germanium-silicon-sulfur glass (31 at.% Ge, 6 at.% Si and 63 at.% S) / ML-r2SCAN+D3 (remark: a learned potential made the glass) / ΔE_form: -0.3 eV/atom
ZnCdTe2 in Pmn21, No. 31, vacant Cd site / ML-DFT-HSE06 (remark: further charges may be stable) / acceptor ionization energy (0/−1): 0.3 eV
AlGaN2(110) [Pmc21] [wurtzite (10-10)] on Ge(100) [Fd-3m] / ML-r2SCAN+rVV10 with HSE06 band edges / valence band lineup (AlGaN2 measured from Ge): -2.7 eV
Ba3CoN3 in P63/m, No. 176 / ML-DFT-r2SCAN / estimated energy gap: 0.0 eV
Ti6CuBi2 in P-62m, No. 189, neutral vacant Bi site, Bi-rich chemical potentials / ML-DFT-r2SCAN / energy of formation: 3.6 eV
Mg2NbVO6 in R3, No. 146 / ML-r2SCAN+U and HSE06 / ε_inf: 4.4
SrAcCuO4 in Cmcm, No. 63 / ML-DFT-r2SCAN / rigidity modulus: 69 GPa
potassium dodecahydro-closo-dodecaborate in Fm-3, No. 202, (1 1 1) surface, from the bulk band edges / ML-DFT-HSE06 / IP: 7.9 eV